Estimated by a model fitted to DFT

| Formula | Theory | Remark | Work of separation [J/m²] |
|---|---|---|---|
| I4/mmm La2BiO2(101) on P63/mmc MnSb(10-10) | ML-predicted r²SCAN+rVV10 | - | 1.06 |
| rhombohedral InSe(0001)/K2PtCl6(111) stack | ML-predicted r²SCAN+rVV10 | - | 0.24 |
| SrTiN2(001)/Li2PdO2(001) stack | ML-predicted r²SCAN+rVV10 | - | 1.42 |
| Fm-3m Ni(100) on P42/mnm MgH2(101) | ML-predicted r²SCAN+rVV10 | this method failed a lab check: work of separation | 2.52 |
| KBiS2(10-14)/ZnPtF6(01-12) stack | ML-predicted r²SCAN+rVV10 | - | 0.58 |
| HgIn(10-14)/NdN(100) stack | ML-predicted r²SCAN+rVV10 | this method failed a lab check: work of separation | 1.04 |
| TbHg(111)/CoGa3(100) stack | ML-predicted r²SCAN+rVV10 | - | 2.62 |
| Y3TaO7(010)/Sr3GeO(010) stack | ML-predicted r²SCAN+rVV10 | - | 1.57 |
| YNiSb(110)/AgInTe2(110) stack | ML-predicted r²SCAN+rVV10 | - | 1.66 |
| P6/mmm LaCu2(10-10) on Pm-3m KMgH3(110) | ML-predicted r²SCAN+rVV10 | this method failed a lab check: work of separation | 1.1 |
| tetragonal PbTiO3(100)/La2O2Se(0001) stack | ML-predicted r²SCAN+rVV10 | - | 1.72 |
| P21/m TaSe3(001) on R-3 Ba2BiSbO6(10-14) | ML-predicted r²SCAN+rVV10 | this method failed a lab check: work of separation | 0.5 |
| LaCd(100)/CoSi(100) stack | ML-predicted r²SCAN+rVV10 | - | 3.07 |
| PrOBr(001)/RbDyO2(0001) stack | ML-predicted r²SCAN+rVV10 | - | 0.19 |
| YGe(111)/TaAs(001) stack | ML-predicted r²SCAN+rVV10 | - | 3.4 |
| Ta2O5(100)/MgSiN2(010) stack | ML-predicted r²SCAN+rVV10 | - | 2.69 |